Surrogate-model predictions

Task: estimate the estimated HSE06 result for a vacancy of N next to a vacancy of N in orthorhombic Si2N2O.
Answer: complex binding energy, v_N(-1) + v_N(0) → v_N–v_N(-1) 1.31 eV

Task: estimate the surrogate HSE06 result for an extra, interstitial Ni atom beside Te replacing an O atom in cubic Sc2O3 (space group Ia-3).
Answer: energy lowering upon pairing, Te_O(0) + Ni_i(0) → Te_O–Ni_i(0) 0.7 eV

Q: What does estimated HSE06 give for the B_Hf-W_Hf complex in HfSiO4 (space group I41/amd)?
A: The equilibrium binding energy at mid-gap is 0.72 eV.

Task: estimate the ML-estimated HSE06 result for the Zr-on-Mo substitution and interstitial Ni side by side in bulk 2H-MoS2.
Answer: E_B (neutral) 1.94 eV

Q: What does ML-estimated HSE06 give for the first-neighbour pair formed by a single B atom replacing Ge and the Mg_Ge substitutional defect in zinc-blende SiGe (space group F-43m) (an ordered alloy)?
A: The binding energy with pair and constituents neutral is 0.38 eV.

Q: What does ML-HSE06 give for Mg on Hf's site next to Mo on Hf's site in monoclinic HfO2?
A: The binding energy (Fermi level at the host's own trapped hole's level) is -0.29 eV.

Task: estimate the surrogate HSE06 result for a nearest-neighbor pair of a Fe_C substitution and boron replacing a carbon atom in 4H-SiC.
Answer: charge-conserving binding energy for B_C(0) + Fe_C(+2) → B_C–Fe_C(+2) 0.96 eV

Q: What does ML-predicted HSE06 give for the Ag_Al-Lu_Al complex in α-Al2O3?
A: The reaction energy gain for Ag_Al(+1) + Lu_Al(+1) → Ag_Al–Lu_Al(+2) is 0.19 eV.

Task: estimate the ML-HSE06 result for gallium on the oxygen site paired with zinc in place of one silicon atom in α-quartz SiO2 (space group P3221).
Answer: complex binding energy with E_F at the valence band's top 6.09 eV

Q: What does ML-predicted HSE06 give for the nearest-neighbour configuration of Al on the Zn sublattice and Hf occupying one Ga site in crystalline InGaZnO4, with Ga and Zn ordered in rows?
A: The reaction energy gain for Al_Zn(+1) + Hf_Ga(+1) → Al_Zn–Hf_Ga(+2) is -0.22 eV.

Q: What does estimated HSE06 give for the nearest-neighbour pair of Be occupying one B site and La substituting for B in bulk hexagonal BN?
A: The fixed-charge binding energy for Be_B(0) + La_B(+1) → Be_B–La_B(+1) is 2.12 eV.

Task: estimate the ML-predicted HSE06 result for the 1NN complex of Se occupying one Si site with Cl at a site normally held by Si in diamond cubic Si (space group Fd-3m).
Answer: pair binding energy (Cl_Si(+1) + Se_Si(+1) → Cl_Si–Se_Si(+2)) 2.07 eV

Q: What does ML-HSE06 give for a complex of an empty N lattice site and a vacancy left by a missing N atom at nearest-neighbour separation in wurtzite AlN?
A: The binding energy (positive if they attract) (Fermi level at the conduction band's bottom) is 0.53 eV.

Task: estimate the ML-estimated HSE06 result for La substituting for Si paired with Zn replacing a Si atom in β-Si3N4.
Answer: complex binding energy for total charge -2 0.29 eV

Q: What does ML-predicted HSE06 give for Si occupying one Zn site and an interstitial H atom side by side in zinc-blende ZnS (space group F-43m)?
A: The binding energy (positive if they attract) (between neutral defects) is 1.7 eV.

Task: estimate the surrogate HSE06 result for a nearest-neighbor pair of an O_N substitution and Hf at a Ga site in wurtzite GaN (space group P63mc).
Answer: binding energy (positive if they attract) (Fermi level at mid-gap) -0.52 eV

Task: estimate the ML-estimated HSE06 result for a complex of Ni replacing a Zr atom and substitutional Te on the O sublattice in monoclinic ZrO2.
Answer: energy gain upon Ni_Zr(0) + Te_O(+2) → Ni_Zr–Te_O(+2) 3.16 eV

Q: What does ML-HSE06 give for the nearest-neighbour pair of Na at an interstitial site and substitutional La on the Zr site in HfZrO4 (space group Pc) (an ordered alloy)?
A: The binding energy (positive if they attract) (between neutral defects) is 4.87 eV.

Q: What does ML-HSE06 give for one Ga atom in place of a host In atom with the O monovacancy as its nearest neighbour in bixbyite In2O3 (space group Ia-3)?
A: The binding energy, neutral complex from neutral partners is 0.41 eV.

Q: What does ML-predicted HSE06 give for a complex of Ga substituting for Sn and substitutional Mg on the Sn sublattice in cassiterite (SnO2)?
A: The stabilization energy of the pair in Ga_Sn(-1) + Mg_Sn(0) → Ga_Sn–Mg_Sn(-1) is 0.72 eV.

Q: What does ML-predicted HSE06 give for a nearest-neighbor pair of interstitial K and Mo in place of one In atom in zinc-blende InP (space group F-43m)?
A: The binding energy when E_F lies at the valence band's top is -0.77 eV.

Q: What does ML-HSE06 give for Ta in place of one Zn atom paired with interstitial Cu in wurtzite ZnO (space group P63mc)?
A: The pair binding energy for a Fermi level at the valence band's top is -2.19 eV.

Q: What does estimated HSE06 give for C occupying one O site immediately neighbouring B on the Ga sublattice in monoclinic Ga2O3?
A: The binding energy of the neutral pair is 0.41 eV.

Q: What does estimated HSE06 give for one Ti atom in place of a host W atom with the O_S substitutional defect as its nearest neighbour in bulk 2H-WS2?
A: The binding energy of the -2 complex is 0.29 eV.

Q: What does ML-HSE06 give for In in place of one Ge atom paired with a Cr atom at an interstitial site in rutile GeO2?
A: The neutral complex dissociation energy is 3.72 eV.